Calculated results with some random noise added

Task: estimate the approximate HSE06 result for a vacancy–N defect pair (Va_Ga–N_O) in monoclinic Ga2O3 (remark: N_O–v_Ga(-4) may not be converged; N_O–v_Ga can rearrange into a lower defect).
Answer: (3−/4−) CTL above the VBM 2.83 eV

Task: estimate the approximate HSE06 result for a P–O defect pair (P_Si–O_C) in 4H-SiC.
Answer: complex binding energy (neutral pair from neutral constituents, energy released on pairing) 1.71 eV

Task: estimate the approximate HSE06 result for a Mg substitutional on Al (Mg_Al) in θ-Al2O3.
Answer: (0/1−) CTL above the VBM 0.48 eV

Task: estimate the approximate HSE06 result for a Ti–Ga defect pair (Ti_In–Ga_In) in bixbyite In2O3.
Answer: complex binding energy (neutral pair from neutral constituents, energy released on pairing) 0.34 eV

Task: estimate the approximate HSE06 result for a Zr–S defect pair (Zr_Hf–S_O) in monoclinic HfO2.
Answer: (0/1−) CTL above the VBM 5.18 eV

Task: estimate the approximate HSE06 result for a Se-vacancy complex (Va_Si–Se_Si) in diamond cubic Si (No. 227).
Answer: complex binding energy (Se_Si^• + Va_Si′ ⇌ (Se_Si-Va_Si)^×, energy released on pairing) 2.62 eV

Task: estimate the approximate HSE06 result for a Zr–Ga defect pair (Zr_Si–Ga_Si) in low quartz (SiO2).
Answer: complex binding energy (neutral pair from neutral constituents, energy released on pairing) -0.26 eV

Task: estimate the approximate HSE06 result for the H interstitial (H_i) in baddeleyite (ZrO2).
Answer: (1+/1−) CTL below the CBM 1.12 eV

Task: estimate the approximate HSE06 result for a C–Si defect pair (C_i–Si_C) in cubic diamond (C).
Answer: complex binding energy (Si_C^× + C_i′′ ⇌ (Si_C-C_i)′′, energy released on pairing) 2.85 eV